Surrogate-model predictions

[surrogate r2SCAN+rVV10] ZrSi2 (001) on monoclinic MoO2 (10-1): separation work = 1.99 J/m²
[surrogate r2SCAN+rVV10] SrSe (100) on 4H SiC (0001)A: separation work = 0.86 J/m²